Neural-network predictions for materials that may not exist (not first-principles results):

When monoclinic La₁₁PdZr in C2/m, monoclinic is calculated with ML-r2SCAN, the 700–1350 nm absorption cross section per volume of a sphere in water in the small-particle limit is 3.6 μm²/μm³.